Calculated results with some random noise added

Q: What does approximate HSE06 give for one Zr atom in place of a host Al atom immediately neighbouring Ti occupying one Al site in α-Al2O3?
A: The binding energy for E_F pinned at the conduction band's bottom is 0.59 eV.

Task: estimate the approximate HSE06 result for the Al_Si-P_Si complex in zircon-type ZrSiO4.
Answer: fixed-charge binding energy (q = +1) -0.21 eV

Task: estimate the approximate HSE06 result for a complex of lanthanum on the hafnium site and silicon replacing a hafnium atom in HfO2 in Pca21 (remark: the host may rearrange around La_Hf–Si_Hf(+2); the host may rearrange around La_Hf(+2)).
Answer: binding energy with the Fermi level at the host's own trapped hole's level 0.43 eV

Q: What does approximate HSE06 give for a vacancy of O next to a vacancy of O in tetragonal GeO2?
A: The binding energy (attraction positive) for v_O(0) + v_O(+2) → v_O–v_O(+2) is 1.49 eV.

Task: estimate the approximate HSE06 result for a nearest-neighbor pair of substitutional As on the C sublattice and an Al atom occupying a C site in diamond.
Answer: binding energy (positive if they attract) (Al_C(-1) + As_C(+1) → Al_C–As_C(0)) -0.26 eV

Q: What does approximate HSE06 give for a complex of gold replacing a silicon atom and tin replacing a silicon atom in silicon?
A: The binding energy (attraction positive) for Au_Si(-1) + Sn_Si(0) → Au_Si–Sn_Si(-1) is 0.48 eV.

Task: estimate the approximate HSE06 result for a vacancy left by a missing Zn atom adjacent to N occupying one Se site in zinc-blende ZnSe (remark: N_Se–v_Zn can rearrange into a lower defect).
Answer: fixed-charge binding energy for N_Se(-1) + v_Zn(-2) → N_Se–v_Zn(-3) -1.62 eV

Task: estimate the approximate HSE06 result for the nearest-neighbour pair of the V_Ga defect and Zn on the Ga sublattice in InGaZnO4 in P2/m (an ordered alloy) (remark: the host may rearrange around Zn_Ga–v_Ga(0); the host may rearrange around v_Ga(0); v_Ga can rearrange into a lower defect).
Answer: binding energy (positive if they attract) (between neutral defects) 1.25 eV

Task: estimate the approximate HSE06 result for the Ge_Si-P_Si complex in α-quartz SiO2 (remark: the host may rearrange around Ge_Si–P_Si(-1)).
Answer: energy lowering upon pairing, Ge_Si(0) + P_Si(-1) → Ge_Si–P_Si(-1) 1.12 eV

Task: estimate the approximate HSE06 result for the Mg_Si-H_i pair in 4H-SiC in P63mc.
Answer: Fermi-level-dependent binding energy at mid-gap 2.42 eV

Q: What does approximate HSE06 give for N on O's site next to Y on Zr's site in baddeleyite (ZrO2)?
A: The stabilization energy of the pair in N_O(-1) + Y_Zr(-1) → N_O–Y_Zr(-2) is 0.03 eV.

Task: estimate the approximate HSE06 result for Ga on Sn's site next to Ga on Sn's site in rutile SnO2 in P42/mnm.
Answer: complex binding energy for total charge -1 0.33 eV

Q: What does approximate HSE06 give for Al on In's site next to Si on In's site in cubic In2O3?
A: The binding energy for E_F pinned at the conduction band's bottom is 0.17 eV.

Task: estimate the approximate HSE06 result for the H interstitial as a nearest neighbour of Zr on the Sc sublattice in cubic Sc2O3.
Answer: pair binding energy for a Fermi level at mid-gap -0.23 eV

Q: What does approximate HSE06 give for the Al vacancy as a nearest neighbour of the O_N substitutional defect in w-AlN (remark: v_Al can rearrange into a lower defect)?
A: The neutral-state association energy is 5.25 eV.

Q: What does approximate HSE06 give for the Al_Ti-F_O pair in anatase TiO2?
A: The binding energy (attraction positive) for Al_Ti(0) + F_O(+1) → Al_Ti–F_O(+1) is 0.35 eV.